Rough figures, taken from calculations and perturbed at random

compound  space group  case  method  remark  result
InGaZnO4  P2/m  Br(i) carrying total charge +1, ordered crystalline  approximate HSE06  -  energy barrier for diffusion (excluding formation) (along [0 1 0]) 1.42 eV
Si3N4  P63/m  S(i), q = 0, β-phase  approximate r2SCAN  -  rate-limiting migration barrier (along [0 0 1]) 0.28 eV
HfZrO4  Pc  Ti migration by the interstitial mechanism, ordered ferroelectric, charge +4  approximate HSE06  The lowest form's or the saddle's largest moves, in the smaller cell and then in HSE06, add up to over 0.8 Å, so HSE06's value is less sure  migration energy (along [1 0 0]) 3.54 eV
InP  -  +4 state of Ta on interstitial sites, zinc-blende, unpaired electrons: 1  approximate r2SCAN  -  diffusion barrier (in all three dimensions) 1.55 eV
Au  Fm-3m  vacancy-assisted Si on Au sites (with V_Au), fcc  approximate r2SCAN  -  rate-limiting migration barrier (in all three dimensions) 0.09 eV
TiN  -  mobile interstitial H, rock-salt  approximate r2SCAN  -  diffusion barrier (in all three dimensions) 0.76 eV
Si  -  vacancy-mediated Te_Si (V_Si partner) with charge 0, diamond-cubic, unpaired electrons: 2  approximate HSE06  If the spin changes on the way, to 0 unpaired electrons, the barrier in r2SCAN could be as low as 1.95 eV; If the spin changes on the way, to 0 unpaired electrons, the barrier in HSE06 could be as low as 1.97 eV  activation energy for migration (in all three dimensions) 2.71 eV
germanium  -  Ga_Ge-V_Ge pair, q = -2, unpaired electrons: 1  approximate r2SCAN  The final single points moved r2SCAN's barrier by -0.14 eV, so it depends on the k-points, or on which electronic state a run finds; At the lowest form or the saddle a carrier is only weakly bound, and spreads over much of the supercell; The program warned of excitonic_instability at the lowest form or on the highest hop, so an electronic state may not be the lowest  migration enthalpy (in all three dimensions) 0.58 eV
fcc Rh  -  Ru_Rh–V_Rh complex  approximate r2SCAN  -  diffusion barrier (in all three dimensions) 2.38 eV
wurtzite GaN  -  diffusing Ca interstitials [+2]  approximate HSE06  -  migration barrier (within the (0 0 1) plane) 1.13 eV
BN  P63/mmc  Si migration by the interstitial mechanism, hexagonal, charge 0, unpaired electrons: 2  approximate r2SCAN  -  energy barrier for diffusion (excluding formation) (within the (0 0 1) plane) 0.53 eV
AlAs  F-43m  diffusing P interstitials, q = -1, zinc-blende  approximate HSE06  -  migration energy (in all three dimensions) 1.32 eV
CdTe  -  Al(Cd) diffusing via V(Cd) in the -1 charge state, zinc-blende  approximate r2SCAN  -  migration enthalpy (in all three dimensions) 1.43 eV
Sc2O3  -  interstitially diffusing As, q = +5, bixbyite  approximate r2SCAN  r2SCAN's barrier changed by -0.57 eV from the smaller supercell to the larger, so it may not be converged in the cell's size  migration barrier (in all three dimensions) 1.49 eV
BAs  -  Sn in interstitial configuration carrying total charge 0, zinc-blende  approximate HSE06  -  migration energy (in all three dimensions) 2.84 eV
Al2O3  C2/m  diffusing Ni interstitials in the +2 charge state, θ-phase, unpaired electrons: 2  approximate HSE06  -  migration barrier (along [0 1 0]) 0.58 eV